Predictions of a model fitted to DFT for materials that may not exist (not first-principles results):

Calculations on the (01-12) surface of Rb2Ca8Si3As2 in R-3m (from the bulk band edges) with ML-r²SCAN yield an ionization energy of 2.57 eV.
Calculations on the (0001) surface of Rb2Ca(CO3)2 in R-3m (from the bulk band edges) with ML-HSE yield an ionization energy of 4.77 eV.
With ML-r2SCAN+U, we obtain for the (110) surface of NaLiAsO4·H2O in Pmn21 (from the bulk band edges) an ionization energy of 7.02 eV.
Calculations on a (041)-oriented surface of Ta₂AsO₇F in Cmmm, #65 (from the bulk band edges) with ML-r²SCAN yield an ionization energy of 8.29 eV.
With ML-HSE, we obtain for a (011)-oriented surface of YSb₃S₆ in P2₁/m, #11 (from the bulk band edges) an ionization energy of 5.72 eV.
With ML-HSE, we obtain for a (010)-oriented surface of CsKPd in Pnma, #62 (from the bulk band edges) an ionization energy of 2.71 eV.
With ML-r2SCAN+rVV10, we obtain for a (001)-oriented surface of Sr₅CaScBi₄P in P4̄2c, #112 (from the bulk band edges) an ionization energy of 3.25 eV.
With ML-HSE, we obtain for a (102̄)-oriented surface of CuSnS₂ in P2₁, #4 (from the bulk band edges) an ionization energy of 5.45 eV.
With ML-HSE, we obtain for a (110)-oriented surface of CuNOF₄ in C2/m, #12 (from the bulk band edges) an ionization energy of 9.73 eV.
Calculations on a (010)-oriented surface of BaSi₇N₁₀ in Pc, #7 (from the bulk band edges) with ML-HSE yield an ionization energy of 6.42 eV.
Calculations on a (001)-oriented surface of MoTe₂O₇ in P1̄, #2 (from the bulk band edges) with ML-HSE yield an ionization energy of 8.11 eV.
Calculations on a (011)-oriented surface of Si₅As₆O₂₅ in P1, #1 (from the bulk band edges) with ML-HSE yield an ionization energy of 10.31 eV.